Surrogate-model predictions for possibly hypothetical materials:

[ML-r²SCAN] palladium zinc arsenide Pd8ZnAs2 (Cm, No. 8): energy width ΔE of the hyperbolic window = 0.000 eV
[ML-r²SCAN] Y4In2CPt (P-3m1, No. 164): energy width ΔE of the hyperbolic window = 0.000 eV
[ML-r²SCAN] Y-Mo-Pd compound Y2Mo2Pd3 (C2/m, No. 12): energy width ΔE of the hyperbolic window = 0.000 eV
[ML-r²SCAN] Ga-Fe-Co-Rh compound Ga6Fe9Co7Rh14 (P6mm, No. 183): energy width ΔE of the hyperbolic window = 0.000 eV